* amorphous Co-B (48 at.% B, balance Co, ρ = 2.877 g/cm³): ML-r²SCAN+rVV10 (remark: a learned potential made the glass) energy of formation from the elements 0.21 eV per atom